Properties predicted by machine learning for known or invented materials:

compound & space group & method & result \\
\hline
Mg$_{2}$Ag$_{2}$HfSe$_{5}$ & Fddd & ML-r2SCAN+rVV10 & vibrational free energy (298 K) -45 meV/atom \\
Ni$_{3}$ZnSi$_{2}$ & P6/mmm & ML-r2SCAN & interband ε2 (3 eV) 9 \\